Neural-network predictions for real and hypothetical materials:

We ran ML-r²SCAN on BaS2 (space group Pnma) (remark: without LO-TO splitting) and found that its highest-frequency Γ mode without LO–TO splitting is 487 cm^-1.
When Ca3YW6Si8 (space group No. 21) is calculated with ML-r²SCAN, the heat of formation is -0.39 eV/atom.
We ran ML-r2SCAN with HSE06 band edges on Ba vacancy in Ba2InNbO6 (space group Fm-3m) (in the growth that favours it most) (remark: further charges may be stable) and found that its formation energy ΔEf with the Fermi level at the center of the bandgap is 0.43 eV.
When amorphous Si55Mg29Sc16 oxide is calculated with ML-r²SCAN (remark: a learned potential made the glass), the energy of formation is -3.04 eV/atom.
When amorphous Al57Si29B10Y4 oxynitride with 30% N is calculated with ML-r2SCAN+rVV10 (remark: a learned potential made the glass), the formation energy E_f is -2.48 eV/atom.
We ran ML-r²SCAN on largely disordered PbSb on amorphous ZrO2 with 7 O/nm² between them (remark: a learned potential made the glass) and found that its work of separation with slabs frozen at the interface geometry is 2.86 J m⁻².
We ran ML-r²SCAN on amorphous Si69C31 at 2.555 g/cm³ (remark: a learned potential made the glass) and found that its DC dielectric constant is 17.1.
We ran ML-r2SCAN with HSE06 band edges on interstitial Mn in Au2O3 (space group Fdd2) (remark: further charges may be stable) and found that its donor level (+/0) above Ev is 1.99 eV.